Machine-learning estimates for known or invented materials (not calculations)

Compound, Theory, Remark, Estimated Tauc gap [eV]
amorphous Ge46Se31Te23, ML-r2SCAN with HSE06's shift, a learned potential made the glass; this method failed a lab check, 0.63
amorphous Pb35S30Bi26Ti9 oxide, ML-r2SCAN with HSE06's shift, a learned potential made the glass; this method failed a lab check, 3.87
amorphous Ge50Sb12Se38, ML-r2SCAN with HSE06's shift, a learned potential made the glass; this method failed a lab check, 0.54
amorphous Ge36Ga13Sb22Te29, ML-r2SCAN with HSE06's shift, a learned potential made the glass; this method failed a lab check, 0.39
"non-crystalline HfSrZrON (21.9 at.% Hf, 15.3 at.% Sr, 2 at.% Zr, 56.6 at.% O and 4.3 at.% N)", ML-r2SCAN with HSE06's shift, a learned potential made the glass; this method failed a lab check, 4.49
"non-crystalline SiYAlON (20.5 at.% Si, 13.4 at.% Y, 7.9 at.% Al, 29.1 at.% O and 29.1 at.% N)", ML-r2SCAN with HSE06's shift, a learned potential made the glass; this method failed a lab check, 4.44
amorphous Hf73Al15Ti12 oxide, ML-r2SCAN with HSE06's shift, a learned potential made the glass; this method failed a lab check, 4.34
amorphous Si86Co14 oxynitride with 40% N, ML-r2SCAN with HSE06's shift, a learned potential made the glass; this method failed a lab check, 4.14
"non-crystalline SiCaON (37.1 at.% Si, 2 at.% Ca, 30.5 at.% O and 30.5 at.% N)", ML-r2SCAN with HSE06's shift, a learned potential made the glass; this method failed a lab check, 5.10
amorphous Nb74Si26 oxide, ML-r2SCAN with HSE06's shift, a learned potential made the glass; this method failed a lab check, 4.32
non-crystalline tellurium aluminum oxide (Te0.88Al0.12O1.94), ML-r2SCAN with HSE06's shift, a learned potential made the glass; this method failed a lab check, 3.62
"non-crystalline silicon yttrium strontium oxide (Y/(Si+Y+Sr) = 0.18, Sr/(Si+Y+Sr) = 0.08)", ML-r2SCAN with HSE06's shift, a learned potential made the glass; this method failed a lab check, 6.63
amorphous Ga16Sb58S26, ML-r2SCAN with HSE06's shift, a learned potential made the glass; this method failed a lab check, 0.39
"non-crystalline aluminum zirconium tantalum oxide (Zr/(Al+Zr+Ta) = 0.34, Ta/(Al+Zr+Ta) = 0.11)", ML-r2SCAN with HSE06's shift, a learned potential made the glass; this method failed a lab check, 5.17
non-crystalline hafnium boron oxide (Hf0.96B0.04O1.98), ML-r2SCAN with HSE06's shift, a learned potential made the glass; this method failed a lab check, 5.47
"non-crystalline Se-Mg-Si (36 at.% Mg and 10 at.% Si, balance Se)", ML-r2SCAN with HSE06's shift, a learned potential made the glass; this method failed a lab check, 2.97
amorphous B78P15Co7 oxynitride with 20% N, ML-r2SCAN with HSE06's shift, a learned potential made the glass; this method failed a lab check, 5.06
non-crystalline yttrium zirconium silicon oxide (Y0.79Zr0.13Si0.08O1.605), ML-r2SCAN with HSE06's shift, a learned potential made the glass; this method failed a lab check, 5.37
"non-crystalline Sb-Se-Ge (23 at.% Se and 15 at.% Ge, balance Sb)", ML-r2SCAN with HSE06's shift, a learned potential made the glass; this method failed a lab check, 0.27
"non-crystalline ZrHfAlSiON (13 at.% Zr, 8.3 at.% Hf, 8 at.% Al, 6.9 at.% Si, 54.9 at.% O and 8.9 at.% N)", ML-r2SCAN with HSE06's shift, a learned potential made the glass; this method failed a lab check, 4.28
amorphous Sn76Ga17In7 oxide, ML-r2SCAN with HSE06's shift, a learned potential made the glass; this method failed a lab check, 2.26
"non-crystalline HfNbGaON (17.8 at.% Hf, 14.6 at.% Nb, 3.2 at.% Ga, 40 at.% O and 24.5 at.% N)", ML-r2SCAN with HSE06's shift, a learned potential made the glass; this method failed a lab check, 3.13
amorphous La49Ta26B16Ti9 oxide, ML-r2SCAN with HSE06's shift, a learned potential made the glass; this method failed a lab check, 4.83
amorphous Fe55Sr45 oxide, ML-r2SCAN with HSE06's shift, a learned potential made the glass; this method failed a lab check, 4.25